# Output of a DFT surrogate for possibly hypothetical materials (not simulated directly)

Formula, Symmetry, System, Theory, Result
ordered K2.5Na1.5Zn0.5Cd0.5P8, #2, (01-1)-oriented surface, ML-r²SCAN+rVV10, E_vac − E_VBM 3.7 eV
Zn2In3Ga4Te6Se, #123, -, ML-r²SCAN+rVV10, E_f -0.3 eV/atom
ordered Al0.75Ga0.25Sb, #216, -, "an ML model of a calculation of effective masses (r²SCAN on HSE06's structure, without spin-orbit coupling)", direction-averaged hole mass 0.3 m₀
CsAgAtCl, I4/mcm, -, ML-r²SCAN+rVV10, valence-band hole effective mass 1.0 m₀